Machine-learning estimates, not calculations

bcc Na(110)/Mn5Si3-type Y5Si3(10-10) by surrogate r2SCAN+rVV10 -> work of separation 1 J/m²
C15 NdMg2(111)/cubic NbC(100) by surrogate r2SCAN+rVV10 -> work of separation 2.15 J/m²
tetragonal CoGa3(111)/rhombohedral Ca2AsI(0001) by surrogate r2SCAN+rVV10 (remark: this method failed a lab check: work of separation) -> work of separation 0.45 J/m²
hexagonal TaB2(10-12)/cubic TiW(100) [bcc (100)] by surrogate r2SCAN+rVV10 -> work of separation 5.24 J/m²
tetragonal Sn(110)/tetragonal Nb4O5(101) by surrogate r2SCAN+rVV10 -> work of separation 1.91 J/m²
B2 ErMg(100)/cubic Ge(110) by surrogate r2SCAN+rVV10 (remark: this method failed a lab check: work of separation) -> work of separation 2.85 J/m²
Pm-3m TiRu(111) on Pm-3m TiRe(111) by surrogate r2SCAN+rVV10 -> work of separation 7.18 J/m²
B2 TiTc(111)/B2 VTc(100) by surrogate r2SCAN+rVV10 -> work of separation 5.66 J/m²
P4/mbm V3B2(100) on Pm-3m Ti3AlN(100) by surrogate r2SCAN+rVV10 -> work of separation 4.54 J/m²
rhombohedral PtTe(0001)/tetragonal KInTe2(110) by surrogate r2SCAN+rVV10 (remark: this method failed a lab check: work of separation) -> work of separation 0.34 J/m²
tetragonal InGaAs2(112) [zincblende (110)]/cubic Ba2MgWO6(110) by surrogate r2SCAN+rVV10 -> work of separation 0.74 J/m²
orthorhombic BaZnF4(010)/tetragonal PbTiO3(100) by surrogate r2SCAN+rVV10 -> work of separation 1.11 J/m²
cubic ScSe(100)/cubic Pd13Te3(100) by surrogate r2SCAN+rVV10 -> work of separation 2.35 J/m²
P-6m2 TaN(10-10) on P63/mmc Cr2AlC(0001) by surrogate r2SCAN+rVV10 -> work of separation 3.79 J/m²
Fm-3m TiN(100) on P42/mnm NiF2(110) by surrogate r2SCAN+rVV10 (remark: this method failed a lab check: work of separation) -> work of separation 0.92 J/m²
cubic TiC(100)/orthorhombic IrSi(010) by surrogate r2SCAN+rVV10 -> work of separation 2.63 J/m²